| formula | method | remark | work of separation [J m-2] |
|---|---|---|---|
| Al₃Sc(111) in contact with MgB-terminated aluminium diboride-type MgB₂(101̄4) | ML-r²SCAN+rVV10 | this method failed a lab check | 2.11 |